Estimates for ideal, clean interfaces

## cubic cesium hexachlorostannate (100) on an orthorhombic Si₂CN₄ (100) substrate
ML-estimated r2SCAN+rVV10 results
work of separation per unit area: 0.21 J m-2

## magnesium (0001) on top of TiO2-terminated barium titanate (001)
ML-estimated r2SCAN+rVV10 results
remark: this method failed a lab check: a work of adhesion's change between two substrates
interface separation energy: 1.61 J m-2

## rock-salt neodymium monotelluride (100) on a trigonal dititanium oxide (101̄0) substrate
ML-estimated r2SCAN+rVV10 results
work of separation per unit area: 2.24 J m-2

## Pnma MoGe2(101) on Immm V3B4(001)
ML-estimated r2SCAN+rVV10 results
work of separation per unit area: 4.11 J m-2

## fluorite-type nickel disilicide (111) on a hexagonal vanadium aluminum carbide (0001) substrate
ML-estimated r2SCAN+rVV10 results
work of separation per unit area: 4.04 J m-2

## platinum (001) on top of molybdenum monocarbide (101̄0)
ML-estimated r2SCAN+rVV10 results
remark: this method has passed no lab check, and failed one on pairs that react
interface separation energy: 4.73 J m-2

## cubic zirconium carbide (100) on a tetragonal Zr₅Te₄ (110) substrate
ML-estimated r2SCAN+rVV10 results
work of separation per unit area: 1.18 J m-2

## tetragonal zinc gallium telluride (100) on a rhombohedral cuprous ferrite (011̄2) substrate
ML-estimated r2SCAN+rVV10 results
work of separation per unit area: 0.45 J m-2